Machine-learning estimates, not calculations

1. zinc-blende SiGe, P dopant on a Ge site neighboring a vanadium interstitial, ordered alloy: estimated HSE association energy (energy cost of separating the pair) for Fermi level at the valence band maximum -0.49 eV
2. wurtzite AlN, single Ge atom replacing Al directly beside Nb substituting for Al: ML-HSE06 (remark: shallow levels aren't counted) transition level above valence band (+3/+2) 2.41 eV
3. WSe2 in P63/mmc, interstitial Be atom with charge 0, bulk 2H: estimated HSE06 diffusion barrier 0.98 eV
4. cubic ZnS, F_S substitutional defect and a single Be atom replacing Zn on neighbouring sites: ML-HSE06 binding energy at E_F = the conduction band's bottom 0.36 eV